melt-quenched amorphous B$_{0.73}$Al$_{0.14}$La$_{0.08}$P$_{0.05}$O$_{x}$ | ML-r2SCAN+rVV10 (remark: a learned potential made the glass) | E: 47 GPa
melt-quenched amorphous Ta$_{0.51}$Hf$_{0.3}$Nb$_{0.12}$Zr$_{0.07}$O$_{x}$ | ML-r2SCAN+rVV10 (remark: a learned potential made the glass) | E: 104 GPa
melt-quenched amorphous LaScO$_{x}$ (La:Sc = 70:30) | ML-r2SCAN+rVV10 (remark: a learned potential made the glass) | E: 89 GPa
amorphous La39Hf33Al28 oxide | ML-r2SCAN+rVV10 (remark: a learned potential made the glass) | E: 107 GPa
amorphous B75La25 oxynitride with 29% N | ML-r2SCAN+rVV10 (remark: a learned potential made the glass) | E: 70 GPa
amorphous Si75B25 oxynitride with 34% N | ML-r2SCAN+rVV10 (remark: a learned potential made the glass) | E: 102 GPa
melt-quenched amorphous hafnium zirconium yttrium oxynitride (Hf$_{0.76}$Zr$_{0.13}$Y$_{0.11}$O$_{1.034}$N$_{0.607}$) | ML-r2SCAN+rVV10 (remark: a learned potential made the glass) | E: 154 GPa
amorphous Hf89Co11 oxide | ML-r2SCAN+rVV10 (remark: a learned potential made the glass) | E: 147 GPa
melt-quenched amorphous Ta$_{0.55}$Hf$_{0.21}$Ti$_{0.15}$Ba$_{0.09}$O$_{x}$ | ML-r2SCAN+rVV10 (remark: a learned potential made the glass) | E: 96 GPa
melt-quenched amorphous Al$_{0.66}$Ta$_{0.28}$La$_{0.06}$O$_{x}$ | ML-r2SCAN+rVV10 (remark: a learned potential made the glass) | E: 126 GPa
amorphous C57B32N11 at 2.801 g/cm³ | ML-r2SCAN+rVV10 (remark: a learned potential made the glass) | E: 448 GPa
amorphous Ge29Sb19S39Te13 | ML-r2SCAN+rVV10 (remark: a learned potential made the glass) | E: 26 GPa
a-Fe$_{0.71}$W$_{0.18}$Mo$_{0.11}$ | ML-r²SCAN (remark: a learned potential made the glass; the modulus is about 15% above a fully relaxed glass's) | E: 162 GPa
melt-quenched amorphous Se$_{0.92}$Te$_{0.08}$ | ML-r2SCAN+rVV10 (remark: a learned potential made the glass) | E: 12 GPa
amorphous Hf51Mo46Sr3 oxide | ML-r2SCAN+rVV10 (remark: a learned potential made the glass) | E: 77 GPa
melt-quenched amorphous Si$_{0.62}$C$_{0.26}$Pt$_{0.12}$ (mass density 2.418 g cm⁻³) | ML-r2SCAN+rVV10 (remark: a learned potential made the glass) | E: 152 GPa